Output of a DFT surrogate for real and hypothetical materials:

crystal	symmetry	theory	plasma frequency [eV]
Th5Ge4Se	Immm	ML-r2SCAN+rVV10	3.26
CrPd4Au	C2/m	ML-r²SCAN	3.53
Sr2Pd6Ge	C2/m	ML-r²SCAN	3.60
Sc3RuGa2Al3	P-62m	ML-r²SCAN	3.14
Nd2ZrAgSbP2	Pnma	ML-r²SCAN	2.01
Ta2MoB2	Immm	ML-r²SCAN	4.49
Ba2CuAuN	P4/mmm	ML-r2SCAN+rVV10	3.67
Zr6TaPd5	Immm	ML-r²SCAN	3.62
CeGa2FeAgPt	Pnma	ML-r²SCAN	2.18
Nb2Ni3Pt3	Pmmm	ML-r²SCAN	3.16
BaPtSn3	Cmmm	ML-r2SCAN+rVV10	3.86
BaPdPtAs2	P4/mmm	ML-r²SCAN	4.14